Surrogate-model predictions

| compound | space group | system | functional | remark | result |
|---|---|---|---|---|---|
| c-BN | - | K_B substitution paired with silicon on the nitrogen site | surrogate HSE06 | shallow levels aren't counted | position of the -1/-2 level above the VBM 4.05 eV |
| monoclinic ZrO2 | - | S at an O site beside N in place of one O atom | surrogate HSE06 | shallow levels aren't counted | +3/+1 charge-state transition energy above the VBM 1.86 eV |
| zinc-blende ZnSe | - | complex of Sb in place of one Zn atom and an extra, interstitial Na atom | ML-HSE06 | shallow levels aren't counted | E(+1/0) − E_VBM 1.6 eV |
| rutile GeO2 | - | Ca on Ge's site next to Si on Ge's site | ML-predicted HSE06 | shallow levels aren't counted | energy of the 0/-1 transition above the valence band top 1.06 eV |
| bixbyite In2O3 | - | Nb_In substitutional defect and the Cu-on-In substitution on neighbouring sites | estimated HSE06 | shallow levels aren't counted | location of ε(+2/+1) above the valence band edge 0.53 eV |
| diamond cubic Si | Fd-3m | vacancy of Si next to interstitial vanadium (V, which isn't a vacancy) | surrogate HSE06 hybrid DFT | shallow levels aren't counted | transition level above valence band (+1/0) 0.35 eV |
| wurtzite GaN | - | nearest-neighbour pair of Nb substituting for Ga and a single Al atom replacing Ga | ML-predicted HSE06 | shallow levels aren't counted | (+1/0) level measured from the valence band maximum 2.69 eV |
| cubic Y2O3 | Ia-3 | C_i-Fe_i complex | ML-estimated HSE06 | shallow levels aren't counted | ε(-1/-2) − E_V 4.41 eV |
| 4H-SiC | P63mc | Cl_C substitution paired with magnesium in place of one carbon atom | surrogate HSE06 | shallow levels aren't counted | ε(+2/+1) − E_V 0.94 eV |
| monoclinic HfO2 | P21/c | interstitial Cu atom immediately neighbouring Nb on the Hf sublattice | ML-HSE06 | shallow levels aren't counted | transition level for +2/+1 relative to the VBM 3.43 eV |
| 2H-WSe2 | P63/mmc | Al_W-Ge_W pair | ML-estimated HSE06 | shallow levels aren't counted | transition level for 0/-1 relative to the VBM 0.24 eV |
| zinc-blende SiGe | - | complex of scandium on the germanium site and a F_i interstitial, an ordered alloy | estimated HSE06 | shallow levels aren't counted | transition level above valence band (0/-2) 0.81 eV |